β-Ga₂O₃/β-Al₀.₇₅In₀.₅Ga₀.₇₅O₃ interface grown on β-In₀.₂₅Ga₁.₇₅O₃(2̄01) by an ML model of a dielectric-dependent hybrid with spin–orbit coupling (remark: this method failed a lab check) => conduction-band edge of β-Al₀.₇₅In₀.₅Ga₀.₇₅O₃ above that of β-Ga₂O₃ 0.3 eV
non-crystalline InGeSe (atomic ratio In:Ge:Se = 9:45:46) by ML-r2SCAN+rVV10 (remark: a learned potential made the glass) => formation energy E_f -0.2 eV/atom
Ga3SiCAs3 in Pmn21 by ML-r2SCAN (remark: without LO-TO splitting) => ω_max(Γ) 639 cm⁻¹
La₁₂Y₄Zn₁₀Fe₆Ge₃ in P4/nmm, #129 by ML-r2SCAN => shear modulus G 27 GPa
ordered NaTa₀.₅Nb₀.₅O₃ in R3, #146, missing Ta atom (V_Ta) by ML-DD-RSH-CAM (remark: further charges may be stable) => acceptor level (0/-) above Ev 3.0 eV
Co₇Pd intermetallic in P6̄m2, #187 by ML-r2SCAN => ħω_p 6.1 eV
non-crystalline GeTeSe (atomic ratio Ge:Te:Se = 46:46:8) by ML-r2SCAN with HSE06's shift (remark: a learned potential made the glass; this method failed a lab check) => estimated optical band gap (Tauc) 0.4 eV
K(110) on BeO(10−10) (wurtzite structure) by ML-r2SCAN+rVV10 (remark: this method failed a lab check) => interfacial work of separation 0.2 J/m^2
non-crystalline NbBiSiSe (atomic ratio Nb:Bi:Si:Se = 31:19:6:44) by ML-r2SCAN+rVV10 (remark: a learned potential made the glass) => Young's modulus 44 GPa
zirconium vanadium germanide Zr₂V₃Ge₃ in I4cm, #108, (1 0 0) slab by ML-r2SCAN => surface energy γ 2.1 J/m^2
Ti₄TaCo intermetallic in P4/mmm, #123 by ML-r2SCAN => estimated VBM–CBM gap 0.0 eV
B1 LiF(100)/rhombohedral Sb₂Te₂Se(0001) by ML-r2SCAN+rVV10 with HSE06 band edges => valence-band edge of LiF above that of Sb₂Te₂Se -4.8 eV
beryllium zinc phosphide BeZnP₄ in C222₁, #20, temperature: 300 by ML-r2SCAN => κL (avg., isotopically pure, 300 K, r2SCAN-BTE) 24 W/(m K)
amorphous Si45Sr28Mg27 oxide by ML-HSE06 (remark: a learned potential made the glass) => estimated bandgap with tail states 5.3 eV
GeNi₃ in Pm3̄m, #221, (1 1 1) slab by ML-r2SCAN => work function φ 4.9 eV
AlAs₁₋ₓSbₓ (x = 0.8125)/AlₓGa₁₋ₓSb (x = 0.875) interface grown on GaSb(110) by ML-HSE06 with spin–orbit coupling (remark: this method failed a lab check) => valence-band edge of AlAs₀.₁₈₇₅Sb₀.₈₁₂₅ above that of Al₀.₈₇₅Ga₀.₁₂₅Sb -0.2 eV
Y in P6₃/mmc, #194, dilute solid solution of gallium by ML-r2SCAN => enthalpy of dissolution of the solute from its elemental form -1.0 eV
barium gadolinium bismuth oxide Ba₂GdBiO₆ in P2₁/c, #14, (0 0 1) slab by ML-r2SCAN => surface energy γ 1.0 J/m^2
rubidium barium bismuth fluoride RbBaBiF₆ in Cm, #8 by ML-r2SCAN+U => shear modulus G 20 GPa
TaRu₂ intermetallic in Immm, #71, (Ru_Ta + Ta_Ru) defect complex, charge: 0 by ML-r2SCAN => formation energy of a close antisite pair 0.5 eV
amorphous Zr88Al12 oxide by ML-r2SCAN with HSE06's shift (remark: a learned potential made the glass; this method failed a lab check) => estimated optical band gap (Tauc) 5.1 eV
Y5Tm4HgSe4 in Cmcm by ML-r2SCAN => electron-phonon resistivity at 300 K 94 μΩ-cm
lithium iron vanadium oxide LiFeV₂O₇ in I4̄, #82 by ML-r2SCAN+U => estimated VBM–CBM gap 2.6 eV
orthorhombic CsS(101)/kesterite-type Cu₂ZnSnS₄(100) by ML-r2SCAN+rVV10 (remark: this method failed a lab check) => interfacial work of separation 0.3 J/m^2